Formula, Symmetry, Theory, Phonon free energy at 1000 K [meV atom⁻¹]
CrO6Sc2Zn, "P21/c, monoclinic", ML-r2SCAN+U, -199
CaIn2N2Sr, "P4mm, tetragonal", ML-DFT-r2SCAN, -367
Al4B2MnO10, "P21/c, monoclinic", ML-r2SCAN+U, -89
CuNbO2, P63/mmc, ML-DFT-r2SCAN, -238